Table 1. Selected properties of Ge4As4Ru. ML-estimated band-gap energy: 1.09 eV

The ML-estimated elastic constant C11 of Mo3As5.55Te1.45 is 180 GPa.

fwiw the ML-estimated band-gap energy of RbTb2Li3Te5 is 1.88 eV

ML-estimated room-temperature thermal conductivity (Y3Co5O12): 9.6 W/(m K)

Ca0.09Sr0.91F2 — ML-estimated total thermal conductivity: 4.7 W/(m K)

ScCu(PSe3)2 is described by an ML-estimated forbidden gap of 0.8 electron volts.

// Cr2Al2C: ML-estimated polycrystalline bulk modulus is 164 GPa

The ML-estimated Debye temperature of KMnN (room temperature) is 315 kelvin.

Does anyone have the ML-estimated volume per atom of P2H14C6O handy?
It's 10.00 Å³ per atom.

// Li3Zn2In4: ML-estimated Debye temperature is 240 kelvin

Zr0.85Hf0.15O2 (RT): ML-estimated band gap = 5.24 electronvolts

Per our discussion, CoTiAs has an ML-estimated Young's modulus of 241 gigapascals.

KHoGeS4    ML-estimated band gap    3.73 eV

PPd2Ru3 | ML-estimated bulk modulus | 194 GPa

Exercise 4. Use the fact that the ML-estimated bulk modulus of Ni2FeC4Cl2O4 is 21.8 gigapascals.

In La4Nd2Se9, ML-estimated refractive index n is 3.07.